Surrogate-model predictions

Formula  Space group  Case  Theory  Remark  Result
2H-MoS2  P63/mmc  Fe_i-Ni_i pair  estimated HSE06  shallow levels aren't counted  ε(+1/0) referenced to the valence band edge 1.23 eV
monoclinic HfO2  -  Fe substituting for Hf in the first coordination shell of substitutional Y on the Hf site  ML-HSE06  -  pair binding energy at total charge 0 0.46 eV
wurtzite GaN  -  Sc on Ga's site next to interstitial Co  estimated HSE06  shallow levels aren't counted  transition level above valence band (+2/+1) 1.33 eV
diamond cubic Si  Fd-3m  one Se atom in place of a host Si atom in the first coordination shell of Sb on the Si sublattice  ML-predicted HSE06  -  binding energy (positive if they attract) (Fermi level at the valence band's top) -0.77 eV